Rough figures, taken from calculations and perturbed at random

compound; case; method; remark; ε(+1/+2) − Ev [eV]
ferroelectric orthorhombic hafnium dioxide; C–C complex (C_O–C_O); approximate HSE; a level of C_O–C_O may be missing; 3.01